crystal & space group & theory & remark & highest zone-center phonon [cm⁻¹] \\
\hline
PtGaO4 & I41md & ML-DFT (r2SCAN) & without LO-TO splitting & 749 \\